# Predictions of a model fitted to DFT for possibly hypothetical materials (not calculations)

With ML-r2SCAN with HSE06 band edges, we obtain for a Sb_Sn center in Al₃Sn₂F₁₇ (Cm) (remark: further charges may be stable) an E(0/1+) - E_VBM of 4.8 eV. With ML-HSE06 hybrid DFT, we obtain for a N_O center in Hg₂GeO₄ (Fddd) (remark: further charges may be stable) an E(0/1+) - E_VBM of 0.6 eV. Calculations on a Ba_In center in InSc₃Sb₄ (P4̄3m) with ML-r2SCAN+rVV10 with HSE06 band edges (remark: further charges may be stable) yield an E(0/1+) - E_VBM of 0.2 eV. With ML-r2SCAN with HSE06 band edges, we obtain for a W_Ga center in Ga₈SbAs₇ (F4̄3m) (remark: further charges may be stable) an E(0/1+) - E_VBM of 0.6 eV. Calculations on interstitial Te in MgCa7Te8 (F-43m) with ML-r2SCAN+rVV10 with HSE06 band edges (remark: further charges may be stable) yield an E(0/1+) - E_VBM of 0.5 eV. Calculations on a Gaᵢ center in Ga₃AlTe₆ (P1̄) with ML-HSE06 hybrid DFT (remark: further charges may be stable) yield an E(0/1+) - E_VBM of 1.3 eV. With ML-r2SCAN with HSE06 band edges, we obtain for a Bᵢ center in MgAl₂B₂₈ (Cm) (remark: further charges may be stable) an E(0/1+) - E_VBM of 1.5 eV. With ML-HSE06 hybrid DFT, we obtain for a Bᵢ center in BOF (boron oxyfluoride) (R3̄m) (remark: further charges may be stable) an E(0/1+) - E_VBM of 5.3 eV. With ML-HSE06 hybrid DFT, we obtain for a Si_Ga center in Cu₃Ga₃Te₄Se₂ (C2) (remark: further charges may be stable) an E(0/1+) - E_VBM of 1.3 eV. With ML-r2SCAN with HSE06 band edges, we obtain for an As_Si center in Sr₂Si (distrontium silicide) (Pnma) (remark: further charges may be stable) an E(0/1+) - E_VBM of 0.8 eV. With ML-r2SCAN with HSE06 band edges, we obtain for a Tiᵢ center in BaUTiO₆ (P1̄) (remark: further charges may be stable) an E(0/1+) - E_VBM of 3.5 eV. Calculations on a v_O center in Bi(HRuO₃)(RuO₃) (Cc) with ML-r2SCAN+rVV10 with HSE06 band edges (remark: further charges may be stable) yield an E(0/1+) - E_VBM of 1.1 eV. With ML-r2SCAN with HSE06 band edges, we obtain for Zn on N's site in Gd2Be5Zn7N10 (P21/c) (remark: further charges may be stable) an E(0/1+) - E_VBM of 1.7 eV. With ML-HSE06 hybrid DFT, we obtain for As on S's site in Sc2SeS2 (Immm) (remark: further charges may be stable) an E(0/1+) - E_VBM of 0.5 eV. Calculations on a Br_O center in alpha-lithium orthoborate with ML-r2SCAN with HSE06 band edges (remark: further charges may be stable) yield an E(0/1+) - E_VBM of 5.0 eV. Calculations on a P_Si center in AgCuHgSiS₄ (I4̄) with ML-HSE06 hybrid DFT (remark: further charges may be stable) yield an E(0/1+) - E_VBM of 1.4 eV.